# Values estimated by a neural network for known or invented materials (not first-principles results)

According to ML-r2SCAN, amorphous Co0.71B0.19Y0.1 (remark: a learned potential made the glass; the modulus is about 15% above a fully relaxed glass's) has an E of 140 GPa.
According to ML-r2SCAN+rVV10, amorphous Zn0.69In0.15Hf0.1W0.06Ox (remark: a learned potential made the glass) has an E of 97 GPa.
At the ML-r2SCAN+rVV10 level, amorphous Ti0.64La0.28Ge0.08Ox (remark: a learned potential made the glass) shows an E of 102 GPa.
At the ML-r2SCAN+rVV10 level, amorphous Si9N (ρ = 2.757 g/cm³) (remark: a learned potential made the glass) shows an E of 149 GPa.
According to ML-r2SCAN+rVV10, amorphous La0.69Hf0.31Ox (remark: a learned potential made the glass) has an E of 92 GPa.
At the ML-r2SCAN level, amorphous Fe0.59Co0.32Nb0.09 (remark: a learned potential made the glass; the modulus is about 15% above a fully relaxed glass's) shows an E of 155 GPa.
At the ML-r2SCAN+rVV10 level, amorphous Ga0.37Se0.31Si0.22Sb0.1 (remark: a learned potential made the glass) shows an E of 59 GPa.
According to ML-r2SCAN+rVV10, amorphous Te0.72Pb0.2La0.08Ox (remark: a learned potential made the glass) has an E of 38 GPa.
According to ML-r2SCAN+rVV10, amorphous Si0.71Zn0.15Al0.14Ox (remark: a learned potential made the glass) has an E of 68 GPa.
According to ML-r2SCAN+rVV10, amorphous Co88Si12 oxide (remark: a learned potential made the glass) has an E of 100 GPa.
According to ML-r2SCAN+rVV10, amorphous Te0.41Sr0.35Bi0.24Ox (remark: a learned potential made the glass) has an E of 38 GPa.
At the ML-r2SCAN+rVV10 level, amorphous Sr69Co31 oxide (remark: a learned potential made the glass) shows an E of 56 GPa.